MgBeHgSe₃ [Cmc2₁] by an ML model of an optimally tuned hybrid with spin-orbit coupling -> predicted band-gap energy 2.69 eV
AgZn₂InSe₄ [Cmm2] by ML-hybrid DFT (HSE06) -> predicted band-gap energy 1.39 eV